Machine-learning estimates, not calculations

compound  case  theory  rate-limiting migration barrier [eV]
3C-SiC  Au atom at an interstitial site with charge -1  surrogate r2SCAN  1.76